Task: estimate the ML-HSE06 result for FrCeAuSe3 (#63).
Answer: estimated electronic band gap 1.49 eV

Task: estimate the ML model of the study of a defect (r2SCAN, against HSE06's band edges) result for ruthenium on the vanadium site (Ru(V)) in CoVO4 (#141) (remark: further charges may be stable).
Answer: defect formation energy E_f (E_F at midgap, most favorable chemical potentials) 1.77 eV

Q: What does ML-HSE06 give for amorphous Sb55Mg35Ti10 oxide (remark: a learned potential made the glass)?
A: The estimated E_g including tail states is 3.93 eV.

Task: estimate the ML-r²SCAN result for Tb4Sc4TiIn20Ni16 (P3m1).
Answer: unscreened plasma frequency 2.66 eV

Q: What does ML-r2SCAN+rVV10 give for a-GaTaHfOx (Ga:Ta:Hf = 49:29:22) (remark: a learned potential made the glass)?
A: The ΔE_form is -2.74 eV atom⁻¹.

Task: estimate the ML model of a dielectric-dependent hybrid + SOC result for the Sr0.5Pb0.5Sn0.5Ti0.5O3/SrSnO3 heterojunction on a (001) LaScO3 substrate (remark: this method failed a lab check).
Answer: E_v(Sr0.5Pb0.5Sn0.5Ti0.5O3) - E_v(SrSnO3) 1.32 eV

Task: estimate the ML-r2SCAN+rVV10 result for BBi4S3Br3 (#11).
Answer: electron effective mass m* 0.51 m_e

Q: What does ML-r2SCAN+U+rVV10 give for the (001) surface of BeCuF4 (I4/mcm)?
A: The ionization potential is 8.81 eV.

Q: What does ML-r2SCAN with hybrid band edges give for amorphous CaO on GaN (remark: a learned potential made the glass; this method failed a lab check)?
A: The E_c(CaO) - E_c(GaN) is 1.04 eV.

Task: estimate the ML-r2SCAN+D3 result for a-Ge–Si–Se (21 at.% Ge, 20 at.% Si and 59 at.% Se) (remark: a learned potential made the glass).
Answer: energy of formation per atom -0.27 eV atom⁻¹

Q: What does ML-r²SCAN give for amorphous Fe–B–C alloy (69 at.% Fe, 23 at.% B and 8 at.% C) (remark: a learned potential made the glass; the modulus is about 15% above a fully relaxed glass's)?
A: The E-modulus is 199 GPa.

Task: estimate the ML-r2SCAN+rVV10 result for SnAs2Po4 (C2/m).
Answer: B_0 34.1 GPa

Q: What does ML-r²SCAN give for AgMg2AlSe4 (101) (#82)?
A: The γ_surf is 0.53 J/m^2.

Task: estimate the ML-r2SCAN+rVV10 result for amorphous La40Ba36Ca24 oxynitride with 54% N (remark: a learned potential made the glass).
Answer: ΔE_form -1.94 eV atom⁻¹

Q: What does ML-r2SCAN+rVV10 give for ZrNCl monolayer/TaSe2?
A: The unrelaxed separation energy per unit area is 0.23 J/m^2.

Q: What does ML-r2SCAN+rVV10 give for ZnAl2SnP4 (#7)?
A: The κ_L (avg., isotopically pure, 300 K, r2SCAN-BTE) is 30.6 W/(m·K).